# Learned estimates of DFT results for materials that may not exist (not simulated directly)

Q: What does ML-r2SCAN give for Si16Ag2SnHgS36 (P-421m)?
A: The electron effective mass m* is 1.04 m0.

Q: What does ML-r2SCAN give for orthorhombic HgCo₂Rb₂S₄ (Fmmm)?
A: The electron effective mass m* is 2.11 m0.

Task: estimate the ML-r2SCAN+rVV10 result for orthorhombic ReFr₂O₃Cl₃ (Cmc2₁).
Answer: electron effective mass m* 10.9 m0

Q: What does ML-r2SCAN give for monoclinic Bi₂GaNa₄Rb₅F₁₈ (Cc)?
A: The electron effective mass m* is 3.4 m0.

Task: estimate the ML-r2SCAN result for triclinic TaYGe₃N₆ (P1).
Answer: electron effective mass m* 0.84 m0

Task: estimate the ML-r2SCAN result for rhombohedral RuIr₃Ra₄O₁₂ (R-3m).
Answer: electron effective mass m* 6.4 m0

Task: estimate the ML-r2SCAN result for cubic TaMgLaSrO₆ (F-43m).
Answer: electron effective mass m* 1.48 m0

Q: What does ML-r2SCAN give for monoclinic SnN₂F₂ (Cm)?
A: The electron effective mass m* is 1.47 m0.

Task: estimate the ML-r2SCAN+U result for rhombohedral Bi₂Cr₂CeAsO₁₀ (R3).
Answer: electron effective mass m* 9.7 m0

Task: estimate the ML-r2SCAN+rVV10 result for Mo9H8F7PPb (P-1).
Answer: electron effective mass m* 3.1 m0

Task: estimate the ML-r2SCAN+rVV10 result for triclinic ordered Mg₀.₇₅Zn₀.₂₅BeTe₂ (P1).
Answer: electron effective mass m* 0.45 m0

Task: estimate the ML-r2SCAN+rVV10 result for monoclinic C₁₁H₁₀O₂ (P2₁).
Answer: electron effective mass m* 6.0 m0